Surrogate-model predictions

ML-predicted r2SCAN+rVV10 run on NiS (11-20) grown on Na (100) finished: work of interfacial separation = 1.86 J m-2
ML-predicted r2SCAN+rVV10 run on TaB (001) grown on V3Ge (100) finished: work of interfacial separation = 4.51 J m-2
ML-predicted r2SCAN+rVV10 run on Fm-3m ThN(100) on Pnma IrGe(001) finished: work of interfacial separation = 2.71 J m-2
ML-predicted r2SCAN+rVV10 run on P4/mmm MnPt(110) on Fd-3m YPt2(110) finished: work of interfacial separation = 3.3 J m-2
ML-predicted r2SCAN+rVV10 run on Mo2N (001) grown on Ba2CaWO6 (001) (remark: this method failed a lab check: work of separation) finished: work of interfacial separation = 2.84 J m-2
ML-predicted r2SCAN+rVV10 run on FeNi3 (100) grown on TaSi2 (10-11) finished: work of interfacial separation = 4.86 J m-2
ML-predicted r2SCAN+rVV10 run on Ca3WO6 (10-1) grown on Sr2Nb2O7 (010) finished: work of interfacial separation = 1.1 J m-2
ML-predicted r2SCAN+rVV10 run on Co2FeAl (100) grown on NbB2 (10-11) finished: work of interfacial separation = 4.31 J m-2
ML-predicted r2SCAN+rVV10 run on cubic La (110) grown on HfS2 (0001) (remark: this method failed a lab check: work of separation) finished: work of interfacial separation = 1.79 J m-2
ML-predicted r2SCAN+rVV10 run on cubic LaAlO3 (100) grown on Gd3NbO7 (010) finished: work of interfacial separation = 1.68 J m-2
ML-predicted r2SCAN+rVV10 run on WC (11-20) grown on NaCl (110) (remark: this method failed a lab check: work of separation) finished: work of interfacial separation = 0.65 J m-2
ML-predicted r2SCAN+rVV10 run on Hf3Al3C5 (0001) grown on SrTiN2 (001) (remark: this method failed a lab check: work of separation) finished: work of interfacial separation = 1.16 J m-2
ML-predicted r2SCAN+rVV10 run on ScTe (10-11) grown on Au (100) finished: work of interfacial separation = 2.61 J m-2
ML-predicted r2SCAN+rVV10 run on I4/mmm TiH2(101) on Fm-3m GeTe(111) (remark: this method failed a lab check: work of separation) finished: work of interfacial separation = 0.88 J m-2
ML-predicted r2SCAN+rVV10 run on Pa-3 CuS2(100) on Fm-3m Pt(111) finished: work of interfacial separation = 1.97 J m-2
ML-predicted r2SCAN+rVV10 run on I41/amd YSi2(001) on Pnma SrZrO3(010) (remark: this method failed a lab check: work of separation) finished: work of interfacial separation = 1.35 J m-2